Approximate values from a learned model:

We ran ML-r2SCAN+rVV10 with HSE06 band edges on a lithium interstitial defect (Li_{i}) in BaSe (barium selenide) in Fm-3m, No. 225 (remark: further charges may be stable) and found that its (0/+1) CTL above the VBM is 2.8 eV.
We ran ML-r2SCAN with HSE06 band edges on substitutional iron on the magnesium site (Fe_{Mg}) in ordered Mg0.4Zn0.6Se0.2S0.8 in I-4m2, No. 119 (remark: further charges may be stable) and found that its (0/+1) CTL above the VBM is 1.1 eV.
We ran ML-DD-RSH-CAM on interstitial H in NaAcOsO6 in P312 (remark: further charges may be stable) and found that its (0/+1) CTL above the VBM is 2.5 eV.
We ran ML-hybrid DFT (HSE06) on substitutional lanthanum on the mercury site (La_{Hg}) in ordered Mg0.75Hg0.25O in Cmmm, No. 65 (remark: further charges may be stable) and found that its (0/+1) CTL above the VBM is 2.1 eV.
We ran ML-hybrid DFT (HSE06) on a fluorine monovacancy (V_{F}) in YOF (yttrium oxyfluoride) in P21/c, No. 14 (remark: further charges may be stable) and found that its (0/+1) CTL above the VBM is 4.4 eV.
When interstitial O in CaTh(PO4)2 in I-4m2 is calculated with ML-hybrid DFT (HSE06) (remark: further charges may be stable), the (0/+1) CTL above the VBM is 1.1 eV.
We ran ML-DD-RSH-CAM on Sb on In's site in Ba3In2P4 in Pnnm (remark: further charges may be stable) and found that its (0/+1) CTL above the VBM is 0.9 eV.
When a native nitrogen interstitial (N_{i}) in La4N2Se3 in C2/c, No. 15 is calculated with ML-r2SCAN+rVV10 with HSE06 band edges (remark: further charges may be stable), the (0/+1) CTL above the VBM is 1.3 eV.
When interstitial N in GaN in F-43m is calculated with ML-r2SCAN with HSE06 band edges (remark: further charges may be stable), the (0/+1) CTL above the VBM is 2.2 eV.
When substitutional phosphorus on the oxygen site (P_{O}) in Mg2Ta2O7 in P-1, No. 2 is calculated with ML-r2SCAN with HSE06 band edges (remark: further charges may be stable), the (0/+1) CTL above the VBM is 3.3 eV.
When Mg on Cu's site in BiCuPtS3 in P212121 is calculated with ML-DD-RSH-CAM (remark: further charges may be stable), the (0/+1) CTL above the VBM is 1.3 eV.
When substitutional tin on the arsenic site (Sn_{As}) in As2SeS2 in P21/c, No. 14 is calculated with ML-r2SCAN+rVV10 with HSE06 band edges (remark: further charges may be stable), the (0/+1) CTL above the VBM is 0.3 eV.